A fitted model's guesses

When monoclinic ErBrCl<sub>4</sub> in C2/c is calculated with ML-r2SCAN+rVV10, the electron effective mass is 2.31 m_e.

When amorphous Ti<sub>17.1</sub>Si<sub>13.5</sub>Al<sub>5.8</sub>O<sub>50.9</sub>N<sub>12.7</sub> is calculated with an ML model of a learned potential, the mass density is 3.33 g/cm^3.

When cubic InRhTiLi in F-43m is calculated with ML-r2SCAN meta-GGA, the formation energy per atom is -0.50 eV per atom.

We ran ML-r2SCAN meta-GGA on the interchange of one Sb atom and one Ga atom in trigonal GaSbO<sub>4</sub> in P3<sub>1</sub>21 (charge: 0) and found that its site-exchange energy for two neighboring atoms is 2.42 eV.